ordered Mg0.25Zn0.75Se (P-43m, cubic), S(Se); an ML model of the study of a defect (r2SCAN, against HSE06's band edges, with one trapped carrier's self-interaction removed) (remark: further charges may be stable); mid-gap defect formation energy in the most favourable chemical-potential limit 0.13 eV
bilayer ScSe3; ML-r2SCAN+rVV10 (remark: this method failed a lab check); work of adhesion (W_ad) 0.380 J/m²